Estimates, from a fitted model

Columns: ML-estimated linear thermal expansion coefficient [10⁻⁶/K]; ML-estimated thermal conductivity [W m⁻¹ K⁻¹]; ML-estimated Debye θ [kelvin]; ML-estimated melting point [K]
BaP2C is 15.2 2.7 213 1103
Cr2SeO6 is 6.9 11 642 1557
MnCo1.44Fe0.56O4 is 10.8 4.6 498 1612
LiEuO2 is 12.9 4.8 392 1915
InAsO4 is 6.2 11 395 1523
BiAs is 12.7 6.3 173 716
GdTaS4 is 10.4 1.7 260 1621
Fe0.6Ir0.4Si2 (Cmce) is 8.0 10 573 1615